Surrogate-model predictions for known or invented materials (not calculations).

[ML-r2SCAN+rVV10] amorphous 56ZnO·44HfO2 (remark: a learned potential made the glass): density = 7.67 g/cm³
[ML-r2SCAN+rVV10] amorphous Si70Na26Ti4 oxide (remark: a learned potential made the glass): density = 2.35 g/cm³
[ML-r2SCAN+rVV10] a-Al0.33Si0.28Zr0.2B0.19O1.399N0.228 (remark: a learned potential made the glass): density = 3.25 g/cm³
[ML-r2SCAN+rVV10] amorphous Si51Ca49 oxynitride with 25% N (remark: a learned potential made the glass): density = 2.90 g/cm³
[ML-r2SCAN+rVV10] a-Al37Sn8Sb6S49 (remark: a learned potential made the glass): density = 3.16 g/cm³
[ML-r2SCAN+rVV10] amorphous 79HfO2·17ZrO2·4TiO2 (remark: a learned potential made the glass): density = 8.65 g/cm³
[ML-r2SCAN+rVV10] a-Hf0.5Y0.33Zr0.17O0.806N0.686 (remark: a learned potential made the glass): density = 7.56 g/cm³
[ML-r2SCAN meta-GGA] Fe61Ga12B27 amorphous alloy (remark: a learned potential made the glass): density = 7.24 g/cm³
[ML-r2SCAN+rVV10] amorphous 51.5Ta2O5·48.5BaO (remark: a learned potential made the glass): density = 6.99 g/cm³
[ML-r2SCAN+rVV10] a-B0.63Al0.2Si0.17O1.274N0.207 (remark: a learned potential made the glass): density = 2.14 g/cm³
[ML-r2SCAN+rVV10] amorphous Te15Sb12S73 (remark: a learned potential made the glass): density = 3.35 g/cm³
[ML-r2SCAN+rVV10] a-P17Se62S21 (remark: a learned potential made the glass): density = 3.45 g/cm³
[ML-r2SCAN meta-GGA] W76Al12Mg12 amorphous alloy (remark: a learned potential made the glass): density = 14.60 g/cm³
[ML-r2SCAN+rVV10] amorphous 82Ta2O5·18Bi2O3 (remark: a learned potential made the glass): density = 7.84 g/cm³
[ML-r2SCAN+rVV10] a-Ge48Sb8Se25S19 (remark: a learned potential made the glass): density = 4.55 g/cm³
[ML-r2SCAN+rVV10] amorphous 81.7ZnO·15.4In2O3·3Al2O3 (remark: a learned potential made the glass): density = 5.86 g/cm³
[ML-r2SCAN meta-GGA] amorphous Co69Si17Te14 (remark: a learned potential made the glass): density = 7.75 g/cm³
[ML-r2SCAN+rVV10] amorphous 53.4La2O3·19Al2O3·27.6HfO2 (remark: a learned potential made the glass): density = 6.24 g/cm³
[ML-r2SCAN meta-GGA] Co58Fe36Hf6 amorphous alloy (remark: a learned potential made the glass): density = 9.03 g/cm³
[ML-r2SCAN+rVV10] amorphous Hf59Zr41 oxide (remark: a learned potential made the glass): density = 7.87 g/cm³
[ML-r2SCAN+rVV10] amorphous 33.8In2O3·46.2ZnO·20Ga2O3 (remark: a learned potential made the glass): density = 6.14 g/cm³
[ML-r2SCAN+rVV10] amorphous Sn52Zn33Zr15 oxide (remark: a learned potential made the glass): density = 6.18 g/cm³
[ML-r2SCAN+rVV10] amorphous Si72B20Al8 oxynitride with 48% N (remark: a learned potential made the glass): density = 2.58 g/cm³
[ML-r2SCAN+rVV10] amorphous Ag76Zn19Ga5 oxide (remark: a learned potential made the glass): density = 7.18 g/cm³